Estimated by a model fitted to DFT

estimated HSE06 hybrid DFT run on 4H-SiC, (Ga_C + O_C) complex finished: association energy for Ga_C^- + O_C^+ ⇌ (Ga_C–O_C)^0 (energy cost of separating the pair) = 1.14 eV